Surrogate-model predictions

Within estimated r2SCAN+rVV10, the Nb-ended NbB2(0001)–Fe(110) interface (remark: this method has passed no lab check, and failed one on pairs that react) is found to have an interfacial work of separation of 5.16 J m⁻².
Within estimated r2SCAN+rVV10, a cubic InAs(110)/tetragonal CuAlS2(110) junction is found to have an interfacial work of separation of 0.56 J m⁻².
a cubic Ir(110)/orthorhombic Pt3Ge2(100) junction was studied in estimated r2SCAN+rVV10, where its interfacial work of separation equals 4.25 J m⁻².
a cubic LaRu2(110)/cubic ErAuSn(110) junction was studied in estimated r2SCAN+rVV10 (remark: this method failed a lab check: work of separation), where its interfacial work of separation equals 2.96 J m⁻².
the VB(101)–Os(0001) interface was studied in estimated r2SCAN+rVV10 (remark: this method has passed no lab check, and failed one on pairs that react), where its interfacial work of separation equals 4.72 J m⁻².
P63/mmc Hf(10-11) on Fm-3m Co2MnSn(100) was studied in estimated r2SCAN+rVV10, where its interfacial work of separation equals 4.89 J m⁻².
Within estimated r2SCAN+rVV10, a hexagonal ScB2(0001)/trigonal GeO2(10-10) junction (remark: this method failed a lab check: work of separation) is found to have an interfacial work of separation of 4.59 J m⁻².
Within estimated r2SCAN+rVV10, a monoclinic TaTe2(20-1)/tetragonal Ta5Ge3(110) junction is found to have an interfacial work of separation of 1.71 J m⁻².
Fm-3m NbC(100) on R-3m BaGeF6(10-10) was studied in estimated r2SCAN+rVV10 (remark: this method failed a lab check: work of separation), where its interfacial work of separation equals 0.68 J m⁻².
Within estimated r2SCAN+rVV10, an α-B6O(01-12)/cubic BeSe(100) junction is found to have an interfacial work of separation of 2.89 J m⁻².
a hexagonal HfB2(10-11)/cubic Ba3SnO(110) junction was studied in estimated r2SCAN+rVV10, where its interfacial work of separation equals 1.3 J m⁻².
a hexagonal Ti(0001)/orthorhombic Cu3Ge(100) junction was studied in estimated r2SCAN+rVV10, where its interfacial work of separation equals 3.79 J m⁻².
Within estimated r2SCAN+rVV10, a L21 Co2FeAl(110)/tetragonal Y2BiO2(101) junction is found to have an interfacial work of separation of 1.6 J m⁻².
Within estimated r2SCAN+rVV10, a L10 MnPt(001)/orthorhombic CuTe(001) junction is found to have an interfacial work of separation of 1.73 J m⁻².
Within estimated r2SCAN+rVV10, Fm-3m Th(110) on Pm-3m TbMg(110) is found to have an interfacial work of separation of 1.64 J m⁻².
Within estimated r2SCAN+rVV10, an orthorhombic ZrPtGe(100)/orthorhombic Cs2S3(010) junction (remark: this method failed a lab check: work of separation) is found to have an interfacial work of separation of 2.74 J m⁻².
Within estimated r2SCAN+rVV10, I4/mmm TaNi2(001) on P4/mmm MnPt(001) is found to have an interfacial work of separation of 4.29 J m⁻².
Pb(111) on Sr-ended SrSnO3(010) (orthorhombic perovskite structure) was studied in estimated r2SCAN+rVV10 (remark: this method failed a lab check: a work of adhesion's change between two substrates), where its interfacial work of separation equals 0.65 J m⁻².
a rhombohedral KTbS2(0001)/orthorhombic Cs2P3(001) junction was studied in estimated r2SCAN+rVV10, where its interfacial work of separation equals 0.55 J m⁻².
Within estimated r2SCAN+rVV10, F-43m LiZnP(110) on C2/m Al2O3(100) is found to have an interfacial work of separation of 0.59 J m⁻².
Within estimated r2SCAN+rVV10, a cubic HoTl(110)/M'-GdTaO4(001) junction (remark: this method failed a lab check: work of separation) is found to have an interfacial work of separation of 1.59 J m⁻².
a CrB-type NiB(111)/cubic RbF(100) junction was studied in estimated r2SCAN+rVV10 (remark: this method failed a lab check: work of separation), where its interfacial work of separation equals 0.36 J m⁻².
Within estimated r2SCAN+rVV10, an orthorhombic Co2Si(001)/hexagonal Sc2O2S(0001) junction (remark: this method failed a lab check: work of separation) is found to have an interfacial work of separation of 0.99 J m⁻².
a tetragonal VNi3(001)/α-Po(100) junction was studied in estimated r2SCAN+rVV10, where its interfacial work of separation equals 2.45 J m⁻².